Output of a DFT surrogate for real and hypothetical materials:

Formula; Functional; Remark; Mass density [g/cm³]
amorphous In50Si20Ga19Sn11 oxide; ML-r2SCAN+rVV10; a learned potential made the glass; 5.66
amorphous Si51Ge38Zr11 oxide; ML-r2SCAN+rVV10; a learned potential made the glass; 3.03
non-crystalline Te20.8Nb8.3Si2.9O68.1; ML-r2SCAN+rVV10; a learned potential made the glass; 5.03
non-crystalline cobalt-nitrogen (73 at.% Co and 27 at.% N); ML-DFT-r2SCAN; a learned potential made the glass; 7.77
non-crystalline Sn24.6La7In3.5O64.9; ML-r2SCAN+rVV10; a learned potential made the glass; 6.51
amorphous barium-cobalt-molybdenum (53 at.% Ba, 37 at.% Co and 10 at.% Mo); ML-DFT-r2SCAN; a learned potential made the glass; 5.12
amorphous nickel-tungsten-iridium (47 at.% Ni, 30 at.% W and 23 at.% Ir); ML-DFT-r2SCAN; a learned potential made the glass; 15.73
non-crystalline Zn35.8Lu11.3O52.8; ML-r2SCAN+rVV10; a learned potential made the glass; 6.70
non-crystalline La43.4O39.6N17; ML-r2SCAN+rVV10; a learned potential made the glass; 6.05
amorphous iron-tantalum-zirconium (61 at.% Fe, 23 at.% Ta and 16 at.% Zr); ML-DFT-r2SCAN; a learned potential made the glass; 10.08
non-crystalline Zr25.7Sr11.5O62.8; ML-r2SCAN+rVV10; a learned potential made the glass; 5.06
non-crystalline Ta21.7Bi5.5Pb5.2O67.6; ML-r2SCAN+rVV10; a learned potential made the glass; 8.00